Estimated by a model fitted to DFT

formula & functional & remark & work of separation [J/m²] \\
\hline
P6$_{3}$/mmc V$_{2}$AlC(0001) grown on Pnma BaCu$_{2}$Se$_{2}$(001) & ML-predicted r²SCAN+rVV10 & this method failed a lab check: work of separation & 3.24 \\
P4/mbm V$_{3}$B$_{2}$(201) grown on P$\bar{3}$m1 NiTe$_{2}$(0001) & ML-predicted r²SCAN+rVV10 & - & 2.11 \\
Pm-3m NbRh3(111) on R-3 La4Ti3O12(01-12) & ML-predicted r²SCAN+rVV10 & this method failed a lab check: work of separation & 1.96 \\
I4$_{1}$/amd TiO$_{2}$(101) grown on Cmcm NaAlF$_{4}$(010) & ML-predicted r²SCAN+rVV10 & - & 0.45 \\
R-3m B(10-11) on Fm-3m GeTe(111) & ML-predicted r²SCAN+rVV10 & - & 1.9 \\
P4/mmm CoPt(100) on Pnnm NiSb2(010) & ML-predicted r²SCAN+rVV10 & - & 2.63 \\
Pm$\bar{3}$m Ti$_{3}$AlC(100) grown on P4$_{2}$/mnm TaO$_{2}$(100) & ML-predicted r²SCAN+rVV10 & - & 2.46 \\
Fm$\bar{3}$m Ni(110) grown on Cmcm InI(010) & ML-predicted r²SCAN+rVV10 & this method failed a lab check: work of separation & 1.72 \\